# Output of a DFT surrogate for possibly hypothetical materials (not simulated directly)

VN(100)/single-layer HfS₂ junction by ML-r2SCAN+rVV10 -> unrelaxed work of separation 0.75 J/m²
GeAsSe(001) with a NiF₂(100) overlayer by ML-r2SCAN+rVV10 with HSE06 band edges -> valence offset (film less substrate) -2.80 eV
La2GaSb2Si [P-6m2] by ML-DFT-r2SCAN -> plasma frequency 3.61 eV
C2/m CuAl(10-1) on Fm-3m CaO(100), fit 2 by ML-r2SCAN+rVV10 with HSE06 band edges (remark: this method failed a lab check) -> electron barrier 1.71 eV
Be₈BC₂N [P4/mmm] by ML-r2SCAN, quasi-harmonic to first order -> mean linear thermal expansion at 300 K by r2SCAN 8.1 10⁻⁶/K
GaVO₄ (gallium orthovanadate) [P-1] by ML-r2SCAN+U -> bulk modulus 114 GPa
Bi₃SbP₄ [Pm-3m] by ML-r2SCAN+rVV10 -> estimated band gap 0.00 eV
RuY₆F₁₂ [R-3] by ML-DFT-r2SCAN (remark: without LO-TO splitting) -> top optical phonon 472 cm-1
NbCrN/Si(100) interface, with interfacial Y by ML-DFT-r2SCAN -> interface energy 0.22 J/m²
Bi₃Sc₁₃CaSb₁₀ [I4/mmm] by ML-r2SCAN+rVV10 -> bulk modulus 69 GPa
Ga2O3 [C2/m], Rh on Ga's site by ML-DFT-HSE06 (remark: further charges may be stable) -> transition level above valence band (0/-1) 3.92 eV
rhombohedral Ga₂O₃(01-12) with a monoclinic ZrO₂(11-1) overlayer by ML-r2SCAN+rVV10 with HSE06 band edges -> valence offset (film less substrate) 0.40 eV
Al₃Cu₄Ge₃Pt₄ [R3m] by ML-DFT-r2SCAN -> energy of formation -0.49 eV/atom
GaAlAg₂O₄ [P-3m1] by ML-r2SCANh -> electronic permittivity 5.07
NaTaO₃/SrₓPb₁₋ₓTiO₃ (x = 0.5) heterostructure on NdScO₃(001) by an ML model of a dielectric-dependent hybrid + spin-orbit coupling (remark: this method failed a lab check) -> electron barrier from the first layer into the second -0.39 eV
BeZn₄S₅ [I-4m2], Li_{Be}, in the growth that favours it most by ML-r2SCAN with HSE06 band edges (remark: further charges may be stable) -> formation energy with Fermi level in mid gap -0.44 eV